Estimates, from a fitted model

A: Dy0.9Er0.1 has an ML-estimated C_13 of 23.5 GPa.